Estimated by a model fitted to DFT

| formula | space group | case | method | migration barrier [eV] |
|---|---|---|---|---|
| ZrO2 | P21/c | Si migration by the vacancy mechanism, monoclinic, on O's site, paired with a vacancy of O, charge -2 | surrogate r²SCAN | 2.93 |
| ZnTe | F-43m | Fe migration by the vacancy mechanism, zinc-blende, on Zn's site, paired with a vacancy of Zn, charge 0 | ML-predicted r²SCAN | 1.36 |
| CaF2 | Fm-3m | Cr interstitial migration, fluorite-type, q=+2 | ML-predicted r²SCAN | 1.85 |
| SiC | F-43m | V(C)-mediated Nb(C) diffusion, 3C, q=-1 | estimated r²SCAN | 4.65 |
| BeO | P6_3mc | Br interstitial migration, wurtzite, q=+1 | surrogate HSE06 | 1.97 |
| YOF | R-3m | Sr interstitial migration, rhombohedral, q=+2 | ML-estimated HSE06 | 1.74 |
| GaP | - | Na interstitial migration, q=+1 | ML-estimated r²SCAN | 1.02 |
| HfO2 | P2_1/c | Co interstitial migration, monoclinic, q=+3 | ML-estimated HSE06 | 3.81 |